Surrogate-model predictions

formula; theory; remark; ideal work of separation [J/m^2]
CuS(0001) (P6_3/mmc) on ZnS(111)A (F-43m); estimated r²SCAN+rVV10; this method failed a lab check: work of separation; 0.98
LaPd3(111) (Pm-3m) on NiSb(0001) (P6_3/mmc); estimated r²SCAN+rVV10; -; 2.81
CuAu(110) (P4/mmm) on ZnGeN2(100) (Pna2_1); estimated r²SCAN+rVV10; this method failed a lab check: work of separation; 1.96
ZrRh3(100) (Pm-3m) on Zr2InN(0001) (P6_3/mmc); estimated r²SCAN+rVV10; -; 5.69
TbPO4(100) (I4_1/amd) on CuInO2(01-12) (R-3m); estimated r²SCAN+rVV10; -; 1.26
Pt(100) (Fm-3m) on ScPt(110) (Pm-3m); estimated r²SCAN+rVV10; -; 4.74
AlTi4N3(0001) (P6_3/mmc) on Ba3As2O8(0001) (R-3m); estimated r²SCAN+rVV10; this method failed a lab check: work of separation; 0.66
Ir3Si(110) (I4/mcm) on Pt2Si(101) (I4/mmm); estimated r²SCAN+rVV10; -; 3.74